Surrogate-model predictions

Formula; Symmetry; Case; Functional; Remark; Result
4H-carborundum; -; As_{C}-N_{i} associate; ML-estimated HSE06; -; binding energy (positive if they attract) (As_C(+1) + N_i(0) → As_C–N_i(+1)) -0.49 eV
wurtzite GaN; P63mc; Cl on N's site next to Mo on Ga's site; surrogate HSE06; -; binding energy (positive if they attract) (Cl_N(+2) + Mo_Ga(0) + e⁻ → Cl_N–Mo_Ga(+1)) 0.88 eV
hexagonal germanium(IV) oxide; -; Ba substitutional on Ge neighboring vanadium at an interstitial site; ML-predicted HSE06; -; binding energy (positive if they attract) (Ba_Ge(0) + vanadium_i(+2) → Ba_Ge–vanadium_i(+2)) 1.41 eV
elemental silicon-I; -; Sb_{Si}-Se_{Si} associate; ML-HSE06; shallow levels aren't counted; transition level above valence band (+2/+1) 0.02 eV
2H-moly disulfide; No. 194; Ag_{Mo}-Be_{Mo} associate; estimated HSE06; -; binding energy (positive if they attract) (between neutral defects) 1.16 eV
2H-tungsten(IV) selenide; -; Ga_{W}-Ge_{W} associate; ML-HSE06; -; binding energy (positive if they attract) (Fermi level at the conduction band's bottom) -1.6 eV
indium gallium zinc oxide; No. 10; Ti_{Zn}-Va_{Zn} associate, modeled as an ordered alloy; ML-HSE06; -; binding energy (positive if they attract) (Fermi level at the conduction band's bottom) 1.81 eV
rutile SnO2; P42/mnm; Ti on Sn's site next to interstitial Fe; ML-predicted HSE06; -; binding energy (positive if they attract) (Ti_Sn(0) + Fe_i(0) → Ti_Sn–Fe_i(0)) 0.27 eV
bixbyite In2O3; Ia-3; As on O's site next to Si on In's site; ML-HSE06; -; binding energy (positive if they attract) (between neutral defects) 1.99 eV
hexagonal lanthanum sesquioxide; No. 164; diffusion of the Nb_{La}-Va_{La} complex, -1 charge state; estimated HSE06; -; migration barrier 2.02 eV
sinoite (disilicon dinitride oxide); -; C_{N}-Ga_{Si} associate; ML-predicted HSE06; -; binding energy (positive if they attract) (Fermi level at the conduction band's bottom) -1.16 eV
hafnium zirconate; No. 7; La_{Hf}-P_{Hf} associate, modeled as an ordered alloy; ML-predicted HSE06; -; binding energy (positive if they attract) (between neutral defects) 4.42 eV